Estimates for ideal, clean interfaces

{"compound": "P63/mmc Mg(10-10) on P21/c LaVO4(010)", "method": "estimated r2SCAN+rVV10", "remark": "this method failed a lab check: work of separation", "interface separation energy [J m⁻²]": 0.75}
{"compound": "TiGe2(010)/Cs(111) stack", "method": "estimated r2SCAN+rVV10", "interface separation energy [J m⁻²]": 0.97}
{"compound": "TiRu(111)/LaPt2(111) stack", "method": "estimated r2SCAN+rVV10", "interface separation energy [J m⁻²]": 3.37}
{"compound": "Fm-3m ZrB12(111) on C2/m NbSb2(001)", "method": "estimated r2SCAN+rVV10", "interface separation energy [J m⁻²]": 4.12}
{"compound": "cubic CsPbBr3(110)/InP(110) stack", "method": "estimated r2SCAN+rVV10", "interface separation energy [J m⁻²]": 0.46}
{"compound": "Ti5Si3(10-11)/DyCl3(010) stack", "method": "estimated r2SCAN+rVV10", "remark": "this method failed a lab check: work of separation", "interface separation energy [J m⁻²]": 1.31}
{"compound": "VB2(10-11)/CaHBr(001) stack", "method": "estimated r2SCAN+rVV10", "remark": "this method failed a lab check: work of separation", "interface separation energy [J m⁻²]": 0.3}
{"compound": "CoSn2(100)/RuAs2(001) stack", "method": "estimated r2SCAN+rVV10", "remark": "this method failed a lab check: work of separation", "interface separation energy [J m⁻²]": 1.99}
{"compound": "Fm-3m HoAs(100) on Fm-3m HfB12(100)", "method": "estimated r2SCAN+rVV10", "interface separation energy [J m⁻²]": 1.97}
{"compound": "C2/m TaTe2(20-1) on R-3 MgTiO3(01-12)", "method": "estimated r2SCAN+rVV10", "remark": "this method failed a lab check: work of separation", "interface separation energy [J m⁻²]": 0.35}
{"compound": "Mg2Ge(110)/RbCl(110) stack", "method": "estimated r2SCAN+rVV10", "interface separation energy [J m⁻²]": 0.57}
{"compound": "body-centered cubic W(100)/K2Se3(110) stack", "method": "estimated r2SCAN+rVV10", "remark": "this method failed a lab check: work of separation", "interface separation energy [J m⁻²]": 2.49}
{"compound": "CoAl(110) on TaC(001)", "method": "estimated r2SCAN+rVV10", "remark": "this method has passed no lab check, and failed one on pairs that react", "work of interfacial separation per unit area [J m⁻²]": 2.84}
{"compound": "BaAg2(011)/Pt2Ge(11-21) stack", "method": "estimated r2SCAN+rVV10", "interface separation energy [J m⁻²]": 1.93}
{"compound": "Fm-3m Ir(111) on Fm-3m Co2MnGa(111)", "method": "estimated r2SCAN+rVV10", "interface separation energy [J m⁻²]": 5.39}
{"compound": "R32 Ni3Se2(01-12) on R-3 CaSnF6(01-12)", "method": "estimated r2SCAN+rVV10", "remark": "this method failed a lab check: work of separation", "interface separation energy [J m⁻²]": 0.42}
{"compound": "Li2O(111)/MgB9N(0001) stack", "method": "estimated r2SCAN+rVV10", "interface separation energy [J m⁻²]": 0.85}
{"compound": "monoclinic MoO2(10-1)/CaMg2As2(0001) stack", "method": "estimated r2SCAN+rVV10", "remark": "this method failed a lab check: work of separation", "interface separation energy [J m⁻²]": 0.99}
{"compound": "Pb2O3(100)/YCrO3(001) stack", "method": "estimated r2SCAN+rVV10", "interface separation energy [J m⁻²]": 1.29}
{"compound": "Cr(100)/trigonal GeO2(10-10) stack", "method": "estimated r2SCAN+rVV10", "remark": "this method failed a lab check: work of separation", "interface separation energy [J m⁻²]": 3.05}
{"compound": "Sr3V2O8(01-15)/PdS2(001) stack", "method": "estimated r2SCAN+rVV10", "interface separation energy [J m⁻²]": 0.38}
{"compound": "Tl(0001) on NbB(010) (CrB structure)", "method": "estimated r2SCAN+rVV10", "remark": "this method has passed no lab check, and failed one on pairs that react", "work of interfacial separation per unit area [J m⁻²]": 2.26}
{"compound": "Ta3AlC2(0001)/InSb(111)A stack", "method": "estimated r2SCAN+rVV10", "remark": "this method failed a lab check: work of separation", "interface separation energy [J m⁻²]": 2.9}
{"compound": "Nb5Si3(100)/Fe2O3(10-11) stack", "method": "estimated r2SCAN+rVV10", "remark": "this method failed a lab check: work of separation", "interface separation energy [J m⁻²]": 3.54}
{"compound": "LaCu2(10-11)/PbSe(100) stack", "method": "estimated r2SCAN+rVV10", "remark": "this method failed a lab check: work of separation", "interface separation energy [J m⁻²]": 1.42}
{"compound": "PtSi(101)/InP(111)B stack", "method": "estimated r2SCAN+rVV10", "remark": "this method failed a lab check: work of separation", "interface separation energy [J m⁻²]": 1.71}
{"compound": "TiAl(101) on V-terminated V3Si(111)", "method": "estimated r2SCAN+rVV10", "remark": "this method has passed no lab check, and failed one on pairs that react", "work of interfacial separation per unit area [J m⁻²]": 3.7}
{"compound": "Ca(111) on BaO(110) (rock salt structure)", "method": "estimated r2SCAN+rVV10", "remark": "this method failed a lab check: a work of adhesion's change between two substrates", "work of interfacial separation per unit area [J m⁻²]": 1.06}
{"compound": "PdSb2(110)/HfSe3(001) stack", "method": "estimated r2SCAN+rVV10", "remark": "this method failed a lab check: work of separation", "interface separation energy [J m⁻²]": 0.73}
{"compound": "P63mc CdBr2(0001) [4H polytype] on I4/mmm Sr4As2O(001)", "method": "estimated r2SCAN+rVV10", "interface separation energy [J m⁻²]": 0.36}
{"compound": "Fm-3m Fe3Al(100) on C2/m Pt3Si(11-1)", "method": "estimated r2SCAN+rVV10", "interface separation energy [J m⁻²]": 4.29}
{"compound": "Ti5Te4(100)/CuAlS2(110) stack", "method": "estimated r2SCAN+rVV10", "remark": "this method failed a lab check: work of separation", "interface separation energy [J m⁻²]": 0.62}